Learned estimates of DFT results for known or invented materials (not simulated directly).

Q: What does ML-r2SCAN+U+rVV10 give for NaKMnBr6 (C2)?
A: The energy offset of the next same-spin conduction band is 0.57 eV.

Q: What does ML-r2SCAN+rVV10 give for Sr2Pr2NiCrO8 (Amm2)?
A: The energy offset of the next same-spin conduction band is 1.40 eV.

Task: estimate the ML-r2SCAN+U result for Sr2CoNbO6 (I4/mmm).
Answer: energy offset of the next same-spin conduction band 0.03 eV

Q: What does ML-r2SCAN+U give for Ba12Ca4Cu4S3O21 (C2/c)?
A: The energy offset of the next same-spin conduction band is 0.01 eV.

Task: estimate the ML-r2SCAN+U result for ThCoCl7 (P31m).
Answer: energy offset of the next same-spin conduction band 0.03 eV

Task: estimate the ML-r2SCAN result for Zn2OsPuO6 (C2/m).
Answer: energy offset of the next same-spin conduction band 0.17 eV

Q: What does ML-r2SCAN+rVV10 give for Tl3Re2OI10 (I4/mmm)?
A: The energy offset of the next same-spin conduction band is 0.27 eV.

Q: What does ML-r2SCAN+rVV10 give for LaCoInSe3 (P21)?
A: The energy offset of the next same-spin conduction band is 0.03 eV.

Q: What does ML-r2SCAN+U give for CsCa3TcMoO16 (C2/m)?
A: The energy offset of the next same-spin conduction band is 0.05 eV.

Task: estimate the ML-r2SCAN result for BaCuF6 (P-1).
Answer: energy offset of the next same-spin conduction band 0.35 eV

Q: What does ML-r2SCAN give for RbCeSnSe4 (P4/nbm)?
A: The energy offset of the next same-spin conduction band is 0.03 eV.

Q: What does ML-r2SCAN+U give for CaMn2F6 (I4/mmm)?
A: The energy offset of the next same-spin conduction band is 1.33 eV.